Crystal & Space group & Functional & Remark & Result \\
\hline
Mg4Au2O3 & P-3m1 & ML-r²SCAN & - & estimated bandgap energy 0.00 eV \\
single-layer zirconium diselenide on a zinc(0001) electrode & - & ML-r²SCAN+rVV10 with HSE06 band edges & this method failed a lab check & Schottky barrier height for electrons 0.25 eV \\